Predictions of a model fitted to DFT for real and hypothetical materials (not first-principles results)

| Formula | Space group | Method | B/G |
|---|---|---|---|
| Cs$_{4}$BrCl$_{3}$ | Pm$\bar{3}$m, no. 221 | ML-r2SCAN+rVV10 | 2.11 |
| La$_{2}$SnO | P4/nmm, no. 129 | ML-r2SCAN+rVV10 | 2.27 |
| Y$_{5}$CuTe$_{4}$ | I4/m, no. 87 | ML-r2SCAN+rVV10 | 1.73 |
| Ba$_{6}$ZnAl | I4/mmm, no. 139 | ML-r2SCAN | 1.45 |
| YbSnO3 | P21/c | ML-r2SCAN+U | 2.29 |
| LaYPdSi | C2/m, no. 12 | ML-r2SCAN | 2.27 |
| Co$_{2}$Au | I4/mmm, no. 139 | ML-r2SCAN | 2.94 |
| Sr$_{2}$InPt$_{4}$Ge$_{3}$ | R$\bar{3}$, no. 148 | ML-r2SCAN | 4.61 |
| Th$_{9}$Sn$_{5}$Ge$_{6}$ | R3c, no. 161 | ML-r2SCAN+rVV10 | 1.95 |
| ScPt$_{7}$ | Fm$\bar{3}$m, no. 225 | ML-r2SCAN | 3.39 |
| Rh5Au | C2/m | ML-r2SCAN | 2.14 |
| SrLaTe10 | Pmmm | ML-r2SCAN | 2.19 |